Neural-network predictions for real and hypothetical materials (not simulated directly)

largely disordered Mg on amorphous Al2O3
functional: ML-DFT (r2SCAN)
remark: a learned potential made the glass
ideal work of separation with unrelaxed surfaces: 1.93 J/m2

La3AlSe6 (Cmc21, No. 36)
functional: ML-r2SCAN+rVV10
shear modulus: 21.3 GPa

LaCrP (I41md, No. 109)
functional: ML-DFT (r2SCAN)
bulk resistivity at room temperature: 119 μΩ-cm

Ti6YZn(211) surface (Pm-3, No. 200)
functional: ML-DFT (r2SCAN)
electron work function: 3.46 eV

platinum diselenide (0001) [P-3m1] on top of praseodymium(III) oxide (01-11) [P-3m1]
functional: ML-r2SCAN+rVV10 with HSE06 band edges
remark: this method failed a lab check; 4f levels left out
φ_Bn: 3.61 eV

amorphous (TeO2)0.51(ZnO)0.36(TiO2)0.09(BaO)0.04
functional: ML-r2SCAN with HSE06's shift
remark: a learned potential made the glass; this method failed a lab check
predicted optical band gap (Tauc): 3.74 eV

KMg2AlS4 (I-42m), K migration by the interstitial mechanism, charge: 1, path: the easiest
functional: ML-r2SCAN on a learned potential's paths
diffusion barrier: 0.34 eV

Ag2CdIn2S5 (I-42d, No. 122)
functional: ML-r2SCANh
predicted bandgap: 1.41 eV

double-layer Ta2PtSe6
functional: ML-r2SCAN+rVV10
remark: this method failed a lab check
work of separation: 0.343 J/m2

Y0.5Bi0.5Al0.25In0.75O3/strontium stannate interface, strained to LaAlO3 (001)
functional: an ML model of a dielectric-dependent hybrid + spin-orbit coupling
remark: this method failed a lab check
E_v(Y0.5Bi0.5Al0.25In0.75O3) - E_v(SrSnO3): 1.88 eV

Re2Ni5Mn2Al2S14 (P-1)
functional: ML-r2SCAN+U+rVV10
shear modulus: 39.5 GPa

1T-TaSe2–monolayer lead iodide interface
functional: ML-r2SCAN+rVV10
work of separation without relaxation: 0.21 J/m2

BaIrO4 (P1, No. 1)
functional: ML-r2SCAN, quasi-harmonic to first order
r²SCAN orientation-averaged coefficient of linear thermal expansion at room temperature: 10.1 10⁻⁶/K

CuZn(110) on a TiO2-terminated cubic perovskite-structured barium titanate (001) substrate
functional: ML-r2SCAN+rVV10 with HSE06 band edges
φ_Bn: 0.04 eV

Mn3CuHg3Cl14 (P1, No. 1)
functional: ML-hybrid DFT (HSE06)
predicted bandgap: 1.99 eV

Hf2Rh6NO3 (Aea2)
functional: ML-r2SCAN, quasi-harmonic to first order
r²SCAN orientation-averaged coefficient of linear thermal expansion at room temperature: 7.0 10⁻⁶/K

V4Ca5 (I4/mmm, No. 139), Va_Ca migration, path: the easiest
functional: ML-r2SCAN on a learned potential's paths
diffusion barrier: 0.40 eV

Ga6Si11Te5S6 (Immm)
functional: ML-HSE06+D3
high-frequency dielectric constant: 8.4

MgZnO2 (Pmc21, No. 26), Zn-site Ni (Ni_Zn)
functional: ML-r2SCAN with HSE06 band edges
remark: further charges may be stable
(+/0) CTL above the VBM: 1.51 eV

TmCo12B6 (R-3m, No. 166)
functional: ML-hybrid DFT (HSE06)
remark: 4f levels left out
predicted bandgap: 0.00 eV

Pd9Au2In (P4/mmm, No. 123)
functional: ML-DFT (r2SCAN)
formation energy: -0.20 eV per atom

Sr2ScZrO5F (P4mm, No. 99)
functional: ML-hybrid DFT (HSE06)
formation energy: -3.48 eV per atom

ScSiTaO6 (P212121, No. 19)
functional: ML-hybrid DFT (HSE06)
remark: without LO-TO splitting
ω_max(Γ): 997 cm^-1

NaTc12Br25 (P-1, No. 2), H interstitial (H_i)
functional: an ML model of the study of a defect (r2SCAN+rVV10, against HSE06's band edges)
remark: further charges may be stable
mid-gap defect formation energy in the most favourable chemical-potential limit: 1.14 eV

strontium(001) on a rock salt-structured sodium chloride (110) substrate
functional: ML-r2SCAN+rVV10
remark: this method failed a lab check
work of separation: 0.40 J/m2

monolayer BiOI on PdTe2
functional: ML-r2SCAN+rVV10 with HSE06 band edges
remark: this method failed a lab check
φ_Bn: -0.06 eV

palladium disulfide (001) [Pbca] on gallium nitride (10-10) [P63mc]
functional: ML-r2SCAN+rVV10 with HSE06 band edges
E_v(PdS2) - E_v(GaN): 1.14 eV

amorphous Ge52Te25S23 (at.%)
functional: ML-DFT (r2SCAN)
remark: a learned potential made the glass
static dielectric constant: 25.9

P-6m2 InSe(0001) on Pbcn MgTe2O5(010)
functional: ML-r2SCAN+rVV10 with HSE06 band edges
E_v(InSe) - E_v(MgTe2O5): 0.57 eV

Sr3Ga3Sn (C2/m)
functional: ML-DFT (r2SCAN)
predicted bandgap: 0.00 eV

Hf2Pb2O (P-3m1, No. 164)
functional: ML-DFT (r2SCAN)
predicted bandgap: 0.00 eV

Hf5VC6 (Pm, No. 6)
functional: ML-DFT (r2SCAN)
shear modulus: 187 GPa